Estimated by a model fitted to DFT

{"compound": "hexagonal Ru(101̄1)/monoclinic Pd₇Se₂(100) interface", "method": "ML-estimated r²SCAN+rVV10", "work of interfacial separation [J/m^2]": 3.66}
{"compound": "P6/mmm YGa2(0001) on P6/mmm AlB2(10-11)", "method": "ML-estimated r²SCAN+rVV10", "work of interfacial separation [J/m^2]": 2.54}
{"compound": "Im-3m Cr(100) on Im-3m Ta(100)", "method": "ML-estimated r²SCAN+rVV10", "work of interfacial separation [J/m^2]": 3.51}
{"compound": "hexagonal Mg(0001)/orthorhombic RuGa₂(010) interface", "method": "ML-estimated r²SCAN+rVV10", "remark": "this method failed a lab check: work of separation", "work of interfacial separation [J/m^2]": 2.19}